Estimates, from a fitted model

# ML-estimated band gap E_g [electron volts]; ML-estimated Debye temperature θ_D [K]; ML-estimated formation enthalpy [eV/atom]
Bi₁.₉₉₅Eu₀.₀₀₅Se₃ 0.31, 179, -0.29
PbMo0.8W0.2O4 3.44, 236, -1.8
AlS 2.64, 323, -1.2
Mo₀.₂W₀.₈SCl₄ (P1̄) 1.98, 144, -0.8
S₁.₂₃Te₀.₇₇W 1.39, 203, -0.56
Hf₀.₉₉Fe₀.₀₁S₂ 2.01, 230, -1.8
Ga0.9535Sc0.0195Te 1.59, 178, -0.54
Ag₃Mg₂NbO₆ 2.98, 359, -2.0
Pr(InO₂)₃ 3.11, 405, -2.4
CuP₀.₉₄In₀.₀₆S₃ 2.06, 243, -0.35
In₀.₀₂Ga₀.₉₈As 1.38, 339, -0.41
MgSnS₂ (P6₃mc) 1.76, 286, -1.0
Cu₀.₆₄₅Ga₀.₆₁₅Ge₀.₃₈S₁.₇Se₀.₃ 2.16, 317, -0.64
SnPbSe₃ 0.66, 167, -0.46
TbCoS2.4O0.6 0.82, 309, -1.6
GeIrAs 0.80, 360, -0.45
C₉.₈Te₄.₂H₅F₅ 2.40, 175, -0.23
B2WSe8Cl8 1.88, 146, -0.58
TbC₃O₅F₉Na₂ 6.46, 268, -2.4
Cs₅Li₂NdF₁₀ 9.04, 207, -3.3
Tl₃TaO₄ (I4̄3m) 2.79, 140, -1.7
Li₀.₇₈Ag₀.₂₂InSe₂ 1.91, 207, -0.8
YAgSe₂ 1.86, 215, -1.4
Bi₀.₄₆Sb₁.₅₄Se₂.₆₈S₀.₃₂ 0.98, 178, -0.26
TlSbP₂Hg₆ 0.43, 108, 0.03
Na₂EuZrS₄ 2.02, 291, -1.9
K₂SiTeO₆ 4.30, 444, -2.2
Cu₂.₀₆Mg₁.₀₂Sn₀.₂₈₅Ge₀.₂₈₅Si₀.₄₁Se₄ 1.66, 251, -0.62
Sc(NaS)3 2.87, 346, -1.7
Ag₂ZnGeS₄ 2.54, 254, -0.49
Cu₃(SBr)₂ 1.38, 197, -0.38
KGdO₃ (R3̄) 3.75, 311, -2.4